Surrogate-model predictions for materials that may not exist

1. RbCoGeSe₃ in P2₁/m: ML-DFT (r2SCAN) formation energy -0.6 eV per atom
2. LiMgCr₄S₈ in F4̄3m: ML-DFT (r2SCAN) formation energy -1.2 eV per atom
3. Pd₈Cu₇In₃ in Cmmm: ML-vdW-DF-cx formation energy -0.3 eV per atom
4. Ca₂V₄Fe₄Si₁₁ in Ibam: ML-DFT (r2SCAN) formation energy -0.4 eV per atom